Surrogate-model predictions

θ-Al2O3 (space group C2/m), Ga on O's site next to interstitial Li / surrogate HSE06 (remark: shallow levels aren't counted) / transition level above valence band (+1/0) 3.16 eV
rutile SnO2, substitutional niobium impurity at the tin site adjacent to the vanadium interstitial / ML-predicted HSE06 (remark: shallow levels aren't counted) / transition level above valence band (+4/+3) 1.69 eV